Machine-learning estimates, not calculations

When a film of hexagonal YB2(10-11) on hexagonal NiAs(10-10) is calculated with ML-predicted r2SCAN+rVV10, the separation work is 2 J m⁻².
When a film of cubic PbSe(110) on cubic Sc4C3(110) is calculated with ML-predicted r2SCAN+rVV10, the separation work is 2.2 J m⁻².
We ran ML-predicted r2SCAN+rVV10 on a film of rhombohedral As(0001) on orthorhombic LaAsTe(001) (remark: this method failed a lab check: work of separation) and found that its separation work is 0.5 J m⁻².
We ran ML-predicted r2SCAN+rVV10 on a film of hexagonal Hf(0001) on rhombohedral Sr3P2O8(01-12) (remark: this method failed a lab check: work of separation) and found that its separation work is 1.5 J m⁻².
When a film of cubic NbIr3(100) on tetragonal WB(112) is calculated with ML-predicted r2SCAN+rVV10, the separation work is 5.2 J m⁻².
When a film of rhombohedral CaCN2(01-12) on cubic KCl(110) is calculated with ML-predicted r2SCAN+rVV10, the separation work is 0.4 J m⁻².
When In(101) on ReO3(110) (rhenium trioxide structure) is calculated with ML-predicted r2SCAN+rVV10 (remark: this method has passed no lab check, and failed one on pairs that react), the ideal work of separation (W_sep) is 0.8 J m⁻².
When a film of tetragonal SeO2(100) on tetragonal LuPO4(110) is calculated with ML-predicted r2SCAN+rVV10, the separation work is 0.6 J m⁻².